Estimates for ideal, clean interfaces

Compound & Method & Remark & W_sep [J/m^2] \\
\hline
NiB(010)/PdGa(100) interface & ML-predicted r2SCAN+rVV10 & - & 2.47 \\
P63/m Nb3Te4(10-10) on P-31m Ta2N(11-2-1) & ML-predicted r2SCAN+rVV10 & - & 1.87 \\
ZrRu(110)/Ir2P(110) interface & ML-predicted r2SCAN+rVV10 & - & 4.52 \\
CoAl(110) on NbC(110) (rock salt structure) & ML-predicted r2SCAN+rVV10 & this method has passed no lab check, and failed one on pairs that react & 3.84 \\
TiGe2(010)/Ta5N6(0001) interface & ML-predicted r2SCAN+rVV10 & - & 2.6 \\
LaRu2(100)/IrGe(011) interface & ML-predicted r2SCAN+rVV10 & - & 3.38 \\
RbNdO2(10-14)/Rb2Se(110) interface & ML-predicted r2SCAN+rVV10 & - & 0.41 \\
Tm(0001)/NbIr(100) interface & ML-predicted r2SCAN+rVV10 & - & 4.48 \\